Surrogate-model predictions for known or invented materials.

We ran ML-r2SCAN meta-GGA on tetragonal Ge3HfRu (I4mm) and found that its average imaginary part of the interband relative permittivity (800–2500 nm) is 31.8. When Sr3YbRh8 (R3m) is calculated with ML-r2SCAN meta-GGA, the average imaginary part of the interband relative permittivity (800–2500 nm) is 51.1. When monoclinic Ni6SbSr2 (C2/m) is calculated with ML-r2SCAN meta-GGA, the average imaginary part of the interband relative permittivity (800–2500 nm) is 39.5. We ran ML-r2SCAN meta-GGA on orthorhombic BiNi2Sn (Pmmn) and found that its average imaginary part of the interband relative permittivity (800–2500 nm) is 42.1. We ran ML-r2SCAN meta-GGA on ScRuIrAl (P2/m) and found that its average imaginary part of the interband relative permittivity (800–2500 nm) is 18.1. We ran ML-r2SCAN meta-GGA on orthorhombic AlGa12In2Sn (Pmm2) and found that its average imaginary part of the interband relative permittivity (800–2500 nm) is 91.7. When tetragonal Ga5Zn7 (P4/mmm) is calculated with ML-r2SCAN meta-GGA, the average imaginary part of the interband relative permittivity (800–2500 nm) is 75.7. When rhombohedral Pd4ScYZn2 (R-3m) is calculated with ML-r2SCAN meta-GGA, the average imaginary part of the interband relative permittivity (800–2500 nm) is 24.0. When orthorhombic Co4Os2V (Immm) is calculated with ML-r2SCAN meta-GGA, the average imaginary part of the interband relative permittivity (800–2500 nm) is 64.2. We ran ML-r2SCAN meta-GGA on orthorhombic Au3Mg2Sr (Cmcm) and found that its average imaginary part of the interband relative permittivity (800–2500 nm) is 41.9. We ran ML-r2SCAN meta-GGA on trigonal InSc4SnY2 (P-3m1) and found that its average imaginary part of the interband relative permittivity (800–2500 nm) is 30.0. When tetragonal Li3N7Rh2 (I4/mmm) is calculated with ML-r2SCAN meta-GGA, the average imaginary part of the interband relative permittivity (800–2500 nm) is 19.5. When rhombohedral BaCa2In2Mg2 (R-3m) is calculated with ML-r2SCAN meta-GGA, the average imaginary part of the interband relative permittivity (800–2500 nm) is 21.9. When tetragonal In5MgNi (P4/mmm) is calculated with ML-r2SCAN meta-GGA, the average imaginary part of the interband relative permittivity (800–2500 nm) is 62.1. When orthorhombic Au2GeLa (Pnma) is calculated with ML-r2SCAN meta-GGA, the average imaginary part of the interband relative permittivity (800–2500 nm) is 27.0. We ran ML-r2SCAN meta-GGA on cubic NbOZr3 (Pm-3m) and found that its average imaginary part of the interband relative permittivity (800–2500 nm) is 40.5. When orthorhombic Ag2InMg6 (Immm) is calculated with ML-r2SCAN meta-GGA, the average imaginary part of the interband relative permittivity (800–2500 nm) is 75.8. When CaLaPdAg (Cmc21) is calculated with ML-r2SCAN meta-GGA, the average imaginary part of the interband relative permittivity (800–2500 nm) is 34.3. We ran ML-r2SCAN meta-GGA on Al4N (Ccce) and found that its average imaginary part of the interband relative permittivity (800–2500 nm) is 52.5. When hexagonal Al12Mg7Sc2 (P-6) is calculated with ML-r2SCAN meta-GGA, the average imaginary part of the interband relative permittivity (800–2500 nm) is 74.8. We ran ML-r2SCAN meta-GGA on NiAuSi4 (P4/mmm) and found that its average imaginary part of the interband relative permittivity (800–2500 nm) is 19.9. When orthorhombic Ag3YZn8 (Pmmn) is calculated with ML-r2SCAN meta-GGA, the average imaginary part of the interband relative permittivity (800–2500 nm) is 55.7. We ran ML-r2SCAN meta-GGA on tetragonal AsGa5Sb4 (I4/mmm) and found that its average imaginary part of the interband relative permittivity (800–2500 nm) is 32.8. We ran ML-r2SCAN meta-GGA on trigonal GaGe2ScZn (P3m1) and found that its average imaginary part of the interband relative permittivity (800–2500 nm) is 22.6. We ran ML-r2SCAN meta-GGA on monoclinic Fe6HfNp2Ta6 (C2/m) and found that its average imaginary part of the interband relative permittivity (800–2500 nm) is 48.4. When rhombohedral Ag6Al2SrZn3 (R3m) is calculated with ML-r2SCAN meta-GGA, the average imaginary part of the interband relative permittivity (800–2500 nm) is 48.4. We ran ML-r2SCAN meta-GGA on Cr5Re2B4MoIr8 (P4/nmm) and found that its average imaginary part of the interband relative permittivity (800–2500 nm) is 47.7. We ran ML-r2SCAN meta-GGA on YPt4As12 (Im-3) and found that its average imaginary part of the interband relative permittivity (800–2500 nm) is 28.6. When orthorhombic Au3Hf2Ir3 (Pmmm) is calculated with ML-r2SCAN meta-GGA, the average imaginary part of the interband relative permittivity (800–2500 nm) is 23.7. When trigonal Fe2O4PbZn2Zr (P3m1) is calculated with ML-r2SCAN meta-GGA, the average imaginary part of the interband relative permittivity (800–2500 nm) is 12.6. We ran ML-r2SCAN meta-GGA on Mo2MnSi2 (Immm) and found that its average imaginary part of the interband relative permittivity (800–2500 nm) is 36.9. When tetragonal AlCu3Ga4Y2 (P-4m2) is calculated with ML-r2SCAN meta-GGA, the average imaginary part of the interband relative permittivity (800–2500 nm) is 27.4.